Machine-learning estimates for known or invented materials.

ScAg2Zn (Fm-3m) by ML-r2SCAN meta-GGA => reflectance (450 nm) 36.7 %